# Estimates from a network trained on simulations for materials that may not exist (not first-principles results)

We ran ML-GGA-PBEsol on Zn2MnW3C (space group Fd-3m, No. 227) and found that its rigidity modulus is 142 GPa.

When the point defect Cd_{i} in α-Li2O (in the growth that favours it most) is calculated with ML-r²SCAN with HSE06 band edges (remark: further charges may be stable), the midgap formation energy is 5.99 eV.

When Se vacancy (V_{Se}) diffusion in W3Cr3Se4S4 (space group Ima2, No. 46) (path: the easiest) is calculated with ML-r²SCAN on a learned potential's paths, the migration energy ΔE_m is 1.81 eV.

We ran ML-HSE06 + spin-orbit coupling on the Sn0.125Ge0.875–Ge0.3125Si0.6875 heterointerface (substrate: Ge(110)) (remark: this method failed a lab check) and found that its valence band offset (first layer relative to the second layer) is 0.68 eV.

We ran ML-r²SCAN with HSE06's shift on amorphous In-Si-O (cation ratio In:Si = 87:13) (remark: a learned potential made the glass; this method failed a lab check) and found that its predicted optical gap E_opt from Tauc extrapolation is 2.33 eV.

When the Ga0.1875In0.8125As–In0.5625Al0.4375As0.5P0.5 heterointerface (substrate: InP(001)) is calculated with ML-HSE06 + spin-orbit coupling (remark: this method failed a lab check), the valence band offset (first layer relative to the second layer) is 0.47 eV.

We ran ML-r²SCAN+U on GaV5Si2O15 (space group P21, No. 4) and found that its average linear thermal expansion coefficient at 300 K is 5.0 10⁻⁶/K.

We ran ML-r²SCAN+U+rVV10 on the (010) surface of RbLiBr2 (space group Cmcm) and found that its surface energy σ is 0.22 J/m^2.

When P63/mmc BN(0001) on R-3m RbTbSe2(0001) is calculated with ML-r²SCAN+rVV10 (remark: this method failed a lab check), the interfacial work of separation is 0.18 J/m^2.

We ran ML-r²SCAN with HSE06 band edges on the α-Ga2O3(0001)/TiPt8 interface (remark: this method failed a lab check) and found that its E_c − E_F at the interface is 1.02 eV.

When Ag3RbFr2P2 (space group R-3m, No. 166) is calculated with ML-r²SCAN+rVV10, the average lattice thermal conductivity κ_L at 300 K without isotope scattering (Boltzmann transport equation, r2SCAN) is 0.78 W/m·K.

We ran ML-HSE06 on the (001) surface plane of Mn3CaBa2O6 (space group Fmmm, No. 69) (from the bulk band edges) and found that its IP is 3.38 eV.